Estimates, from a fitted model

ML-estimated lattice contribution to the thermal conductivity [W/(m K)]:
orthorhombic Ba1 Cs2 Te2 (Pnma), 0.73
Ge6 Pd1 Ru1, 2.30
Ti3N4 (Pnma), 7.9
ZrCo0.9Ir0.1Si, 8.3
Ga1 Lu3 Se1, 2.88
Cu9 Pr1 Si4, 2.33
Pb0.71Sn0.29S, 0.77
ordered SrZn1.2Cd0.8Sb2, 1.32